Task: estimate the ML-r2SCAN with hybrid band edges result for the ML MoS2–Be2Y2O5 interface (remark: a learned potential made the glass; this method failed a lab check).
Answer: Ec(Be2Y2O5) - Ec(MoS2) 3.67 eV

Task: estimate the ML-DFT (r2SCAN) result for the a-SiO2/aluminum oxide/a-HfO2 heterostructure with an interlayer cation sheet density of 10.9×10¹⁴ cm⁻² (remark: a learned potential made the glass; this method failed a lab check; the HfO2 is largely crystalline).
Answer: ΔVth 0.200 V